Estimates from a network trained on simulations (not calculations)

With ML-r2SCAN with HSE06 band edges, we obtain for a VZn$_{3}$ contact to InP(100) (remark: this method failed a lab check) an electron barrier of 0.4 eV.
Calculations on a Zr$_{3}$Cu$_{4}$Si$_{2}$ contact to H-terminated diamond(111) with ML-r2SCAN with HSE06 band edges (remark: this method failed a lab check) yield an electron barrier of 4.7 eV.
Calculations on a ZrBi contact to diamond(111) with ML-r2SCAN with HSE06 band edges (remark: this method failed a lab check) yield an electron barrier of 4.0 eV.
With ML-r2SCAN with HSE06 band edges, we obtain for a MgIn contact to GaN(000-1) (remark: this method failed a lab check) an electron barrier of 0.4 eV.
With ML-r2SCAN with HSE06 band edges, we obtain for a ZrCr$_{2}$ contact to InP(100) (remark: this method failed a lab check) an electron barrier of 0.3 eV.
Calculations on a CaAl$_{2}$ contact to Si(100), with As segregated at the interface with ML-r2SCAN with HSE06 band edges (remark: this method failed a lab check) yield an electron barrier of 0.3 eV.
With ML-r2SCAN with HSE06 band edges, we obtain for a TaPd$_{2}$ contact to c-BN(110) (remark: this method failed a lab check) an electron barrier of 3.0 eV.
With ML-r2SCAN with HSE06 band edges, we obtain for a PtSn contact to SiGe(100) (remark: this method failed a lab check) an electron barrier of 0.8 eV.
Calculations on Hf2Pd on Si(111) with ML-r2SCAN with HSE06 band edges (remark: this method failed a lab check) yield an electron barrier of 0.3 eV.
With ML-r2SCAN with HSE06 band edges, we obtain for a W contact to 6H-SiC(000-1) (remark: this method failed a lab check) an electron barrier of 1.1 eV.
With ML-r2SCAN with HSE06 band edges, we obtain for a NbRh$_{3}$ contact to ZnO(000-1) (remark: this method failed a lab check) an electron barrier of 0.1 eV.
Calculations on a Pt$_{3}$Sn contact to GaAs(110) with ML-r2SCAN with HSE06 band edges (remark: this method failed a lab check) yield an electron barrier of 0.7 eV.
Calculations on a Cd contact to AlN(0001) with ML-r2SCAN with HSE06 band edges (remark: this method failed a lab check) yield an electron barrier of 2.0 eV.
Calculations on a NbIr contact to AlGaAs$_{2}$(110) with ML-r2SCAN with HSE06 band edges (remark: this method failed a lab check) yield an electron barrier of 0.8 eV.
Calculations on a NbCo$_{2}$ contact to ZnO(000-1) with ML-r2SCAN with HSE06 band edges (remark: this method failed a lab check) yield an electron barrier of 0.2 eV.
Calculations on TiN on Ge(111) with ML-r2SCAN with HSE06 band edges (remark: this method failed a lab check) yield an electron barrier of 0.6 eV.
With ML-r2SCAN with HSE06 band edges, we obtain for NbB2 on 3C-SiC(001) (remark: this method failed a lab check) an electron barrier of 0.5 eV.
Calculations on an Ag$_{3}$Sb contact to β-Ga$_{2}$O$_{3}$(001) with ML-r2SCAN with HSE06 band edges (remark: this method failed a lab check) yield an electron barrier of 1.2 eV.
Calculations on a RhSn$_{2}$ contact to ZnSe(001) with ML-r2SCAN with HSE06 band edges (remark: this method failed a lab check) yield an electron barrier of 1.1 eV.
With ML-r2SCAN with HSE06 band edges, we obtain for a HfZn$_{2}$ contact to AlGaSb$_{2}$(001) (remark: this method failed a lab check) an electron barrier of 0.5 eV.
With ML-r2SCAN with HSE06 band edges, we obtain for a ZrAs contact to GaAs(100) (remark: this method failed a lab check) an electron barrier of 0.7 eV.
Calculations on a V$_{3}$Pd contact to ZnO(000-1) with ML-r2SCAN with HSE06 band edges (remark: this method failed a lab check) yield an electron barrier of 0.2 eV.
Calculations on Pt3Sn on Si(001), with segregated Ge with ML-r2SCAN with HSE06 band edges (remark: this method failed a lab check) yield an electron barrier of 0.7 eV.
Calculations on a VNi$_{2}$ contact to AlGaN$_{2}$(000-1) with ML-r2SCAN with HSE06 band edges (remark: this method failed a lab check) yield an electron barrier of 1.8 eV.